Estimates, from a fitted model

Columns: ML-estimated static dielectric constant; ML-estimated fusion temperature [kelvin]; ML-estimated highest Raman-active frequency [cm-1]; ML-estimated band gap [eV]
Pb3MgO4: 17.7 1186 572 2.65
LaEu3Ti3As4O21: 16.7 1620 923 3.01
Ca4InB3O10: 10.2 1747 1369 5.16
CaZnO2: 13.7 1925 602 4.38
ZnAg2Cl2I2: 6.3 591 246 3.54
Bi0.26Y0.74VO4: 18.4 1704 903 2.90
ZnTe0.25O0.75: 10.8 1658 505 1.69
Fe3Mn4O12Pt: 17.5 1625 667 1.39
HZnVO4: 9.8 989 1868 2.89
Na2Te3CoO11: 10.4 1218 804 2.47
Bi6W2S13: 59 1091 385 1.04
CoKCl4: 5.5 597 343 2.71
CoCaO2 (P3121): 12.6 1887 640 2.47
MoSm2Ba3O9: 35.8 2206 757 2.76
AgTa0.66Nb0.34O3: 384 1626 807 2.88
LiGeTbO4: 10.0 1752 813 5.45